Learned estimates of DFT results for possibly hypothetical materials (not calculations)

| crystal | symmetry | system | functional | remark | result |
|---|---|---|---|---|---|
| (100)-oriented NbGaSrBaO₆ surface | F-43m | - | ML-r2SCAN | - | surface energy per unit area 1.21 J m-2 |
| Mn₄Au₄Ca₃ | I-43m | - | ML-r2SCAN | - | heat of formation -0.47 eV atom⁻¹ |
| BaAlSeP | R3m | temperature: 300 | ML-r²SCAN+rVV10 | - | average LTC at 300 K excluding isotope scattering, from r2SCAN Boltzmann transport calculations 3.6 W/(m·K) |
| Hg₀.₂₅Zn₀.₇₅Se₀.₉₃₇₅Te₀.₀₆₂₅/In₀.₀₆₂₅Ga₀.₉₃₇₅As₀.₆₈₇₅Sb₀.₃₁₂₅ heterostructure on a (001) InP substrate | - | - | ML-HSE06 with spin–orbit coupling | this method failed a lab check | conduction band lineup (In₀.₀₆₂₅Ga₀.₉₃₇₅As₀.₆₈₇₅Sb₀.₃₁₂₅ measured from Hg₀.₂₅Zn₀.₇₅Se₀.₉₃₇₅Te₀.₀₆₂₅) 0.13 eV |
| Zr₃YN₄ | Pm-3m | - | ML-r2SCAN | - | ω_p 7.44 eV |
| TiInTe₂ | R3m | - | ML-r²SCAN+rVV10 | - | rigidity modulus 19.3 GPa |
| orthorhombic PtO₂ (010)/hexagonal MoP (10-10) | - | - | ML-r²SCAN+rVV10 | this method failed a lab check | work of separation W_sep 2.66 J m-2 |
| Ti | P6₃/mmc | dilute-limit La incorporation | ML-r2SCAN | - | solution energy referenced to the solute's elemental chemical potential 1.86 eV |
| Pd₄Bi₆CuF₂₈ | I4/mmm | - | ML-r²SCAN+rVV10 | - | heat of formation -2.18 eV atom⁻¹ |
| Os(0001) on SiO2(100) (rutile structure) | - | - | ML-r²SCAN+rVV10 with HSE06 band edges | - | φ_Bn 3.04 eV |
| ZnRh₅Mn₂ | I4/mmm | - | ML-r2SCAN | - | heat of formation -0.29 eV atom⁻¹ |
| ordered Ba₀.₅Sr₁.₅Mn₂NCl₅ | P-1 | - | ML-r²SCAN+U+rVV10 | - | CBM effective mass 3.7 m_0 |
| Al₉PaBr₂O₂ | I-42m | - | ML-r²SCAN+rVV10 | - | heat of formation -0.92 eV atom⁻¹ |
| (0001)-oriented Sr₃Sb₄O₁₂I₂ surface | P-3 | - | ML-r²SCAN+rVV10 | - | ionization energy 7.06 eV |
| InPdCa | P-62m | - | ML-r2SCAN | - | bulk modulus B_0 68 GPa |
| amorphous Zr62Ba38 oxynitride with 67% N | - | - | ML-r²SCAN+rVV10 | a learned potential made the glass | formation energy per atom (E_form) -2.14 eV atom⁻¹ |
| double-layer Nb₂PdSe₆ | - | - | ML-r²SCAN+rVV10 | this method failed a lab check | ideal work of separation 0.355 J m-2 |
| orthorhombic Cu₂ZnSiS₄ (010)/trigonal SrMg₂Sb₂ (0001) | - | - | ML-r²SCAN+rVV10 | this method failed a lab check | work of separation W_sep 0.59 J m-2 |
| C7H13O8N | P1 | - | ML-HSE06 | - | estimated bandgap energy 6.32 eV |
| monolayer h-BN on NbSe2 | - | - | ML-r²SCAN+rVV10 with HSE06 band edges | this method failed a lab check | φ_Bn 3.99 eV |
| ZrTeSe | P4/nmm | - | ML-HSE06 | - | ε_∞ 12.9 |
| Rh (111)/ZrNCl monolayer junction | - | - | ML-r²SCAN+rVV10 | - | unrelaxed interfacial cleavage energy 0.45 J m-2 |
| (100)-oriented BeSiN₂ surface | Pna2₁ | - | ML-LDA | - | ionization energy 5.98 eV |
| Ta₉₉C₁ metallic glass (at.%, 2.326 g/cc) | - | - | ML-r²SCAN+rVV10 | a learned potential made the glass | formation energy per atom (E_form) 0.36 eV atom⁻¹ |
| Ca3ZnZr2Ti2O12 | P42 | - | ML-r2SCAN | - | estimated bandgap energy 3.19 eV |
| Fe₅CrP₆O₂₄ | C2/m | - | ML-r²SCAN+U | without LO-TO splitting | highest Γ-point phonon frequency 1223 cm⁻¹ |
| BiCa₄I₅ | C2/m | Hᵢ center | an ML model of the study of a defect (r²SCAN+rVV10, against HSE06's band edges) | further charges may be stable | formation energy of the defect with the Fermi level at mid-gap, under growth conditions that favour it 1.24 eV |
| Fe₂GdYO₆ | R3 | - | ML-r²SCAN+U | - | estimated bandgap energy 2.78 eV |
| β-Al₀.₂₅In₀.₅Ga₁.₂₅O₃/β-Al₀.₇₅In₀.₅Ga₀.₇₅O₃ heterostructure on a (−201) β-Ga₂O₃ substrate | - | - | an ML model of a dielectric-dependent hybrid with spin–orbit coupling | this method failed a lab check | conduction band lineup (β-Al₀.₇₅In₀.₅Ga₀.₇₅O₃ measured from β-Al₀.₂₅In₀.₅Ga₁.₂₅O₃) 0.24 eV |
| hexagonal La (0001)/cubic YPtSb (110) | - | - | ML-r²SCAN+rVV10 | this method failed a lab check | work of separation W_sep 2.05 J m-2 |
| WCrFeO₆ | P312 | - | ML-GW (G0W0@r²SCAN) | - | estimated bandgap energy 1.78 eV |
| PdPb₂ in contact with c-BN (110) | - | - | ML-r2SCAN | - | interfacial energy σ 3.52 J m-2 |